Estimated by a model fitted to DFT

Compound, Space group, Case, Theory, Remark, Result
wurtzite AlN, -, chromium–arsenic complex (Cr_i–As_N), ML-estimated DFT-HSE06, shallow levels aren't counted, trap level Et − Ev (3+/2+) 0.7 eV
polar orthorhombic HfO2, -, "nitrogen hopping between interstitial positions, q=+3", ML-estimated DFT-HSE06, -, migration barrier 1 eV
3C-SiC, -, "iodine–vacancy pair moving on the carbon sublattice, q=-1", ML-DFT-r2SCAN, -, migration barrier 4.79 eV
α-quartz SiO2, P3221, selenium–copper complex (Se_O–Cu_Si), ML-DFT-HSE06, shallow levels aren't counted, trap level Et − Ev (0/−) 2.51 eV
cubic GaAs, -, yttrium–carbon complex (Y_Ga–C_Ga), ML-predicted DFT-HSE06, shallow levels aren't counted, trap level Et − Ev (0/−) 1.23 eV
α-Al2O3, R-3c, vacancy of Al next to interstitial Cu, ML-DFT-HSE06, shallow levels aren't counted, trap level Et − Ev (+/0) 1.1 eV
h-BN, P63/mmc, Mg on B's site next to Zr on B's site, estimated DFT-HSE06, shallow levels aren't counted, trap level Et − Ev (+/0) 1.4 eV
monoclinic ZrO2, -, "calcium–vacancy pair moving on the zirconium sublattice, q=-6", ML-predicted DFT-HSE06, -, migration barrier 2.6 eV
sinoite (Si2N2O), -, phosphorus–iron complex (P_Si–Fe_Si), estimated DFT-HSE06, -, "E_bind ((Fe_Si-P_Si)^× from Fe_Si′ + P_Si^•, positive if bound) 1.02 eV"
beta-Ga2O3, -, strontium–fluorine complex (Sr_Ga–F_O), ML-DFT-HSE06, -, "E_bind (Fermi level at the host's own trapped hole's level, positive if bound) 0.29 eV"
α-quartz GeO2, -, "carbon hopping between interstitial positions, q=+4", surrogate DFT-HSE06, -, migration barrier 1.36 eV
zircon (ZrSiO4), -, titanium–carbon complex (Ti_Zr–C_O), ML-estimated DFT-HSE06, -, "E_bind ((C_O-Ti_Zr)′′′ from C_O′′ + Ti_Zr′, positive if bound) -0.63 eV"
wurtzite GaN, -, "silver hopping between interstitial positions, q=+1", ML-DFT-HSE06, -, migration barrier 0.81 eV
diamond-cubic Ge, Fd-3m, nitrogen–beryllium complex (N_Ge–Be_Ge), surrogate DFT-HSE06, -, "E_bind (neutral pair from neutral constituents, positive if bound) 1.34 eV"
C, Fd-3m, fluorine–bromine complex (F_C–Br_C), ML-predicted DFT-HSE06, -, "E_bind ((Br_C-F_C)^• from Br_C^• + F_C^×, positive if bound) 6.21 eV"
zincblende ZnSe, -, "phosphorus hopping between interstitial positions, q=+1", estimated DFT-HSE06, -, migration barrier 0.74 eV